formula & symmetry & case & theory & remark & result \\
\hline
SrMgAsF & P4/nmm & - & ML-DFT-HSE06 & - & formation energy -2.21 eV/atom \\
CuAu(101)–C(110) (diamond type) interface & - & - & ML-r2SCAN+rVV10 & this method failed a lab check & interfacial cleavage energy 2.62 J m-2 \\
Y$_{3}$Pd$_{2}$LiIn$_{3}$ & P-62m, No. 189 & - & ML-DFT-r2SCAN & - & electrical resistivity at 300 K 37.1 μΩ-cm \\
Ni(001)–scheelite-type CaMoO$_{4}$(112) interface & - & - & ML-r2SCAN+rVV10 & this method failed a lab check & interfacial cleavage energy 1.15 J m-2 \\
Sr$_{2}$ZrGeO$_{6}$ & C2/c, No. 15 & migration of the Sr vacancy, ion charge: 2, path: the easiest & ML-HSE06 on a learned potential's paths & - & activation energy for migration 2.67 eV \\
Sc3SiO6 & R-3 & - & ML-r2SCAN+U & - & predicted E$_{g}$ 1.74 eV \\
triclinic In$_{4}$Sn$_{3}$O$_{12}$(001) on a cubic InAs(111)A substrate & - & - & ML-r2SCAN+rVV10 & this method failed a lab check & work of separation (WoS) 1.36 J m-2 \\
Bi4P2S3 & P-3m1 & neutral Bi vacancy, Bi-rich & ML-r2SCAN+rVV10 & - & E$_{form}$ 2.05 eV \\